Calculated results with some random noise added

compound  symmetry  system  method  result
3C-silicon carbide  -  boron–hydrogen complex (B_C–H_i)  approximate HSE06  binding energy of the complex (B_C[0] + H_i[1+] -> (B_C-H_i)[1+], energy cost of separating the pair) 1.56 eV
hafnium oxide (HfO2)  Pca21  silicon–zirconium complex (Si_Hf–Zr_Hf)  approximate HSE06  binding energy of the complex (neutral pair from neutral constituents, energy cost of separating the pair) 0.07 eV
wurtzite gallium nitride  P63mc  phosphorus–sulfur complex (P_N–S_N)  approximate HSE06  binding energy of the complex (P_N[0] + S_N[1+] -> (P_N-S_N)[1+], energy cost of separating the pair) -0.06 eV
ordered Hf0.5Zr0.5O2  Pc  strontium–hydrogen complex (Sr_Hf–H_i), an ordered alloy  approximate HSE06  binding energy of the complex (Sr_Hf[2-] + H_i[1+] -> (Sr_Hf-H_i)[1-], energy cost of separating the pair) 0.42 eV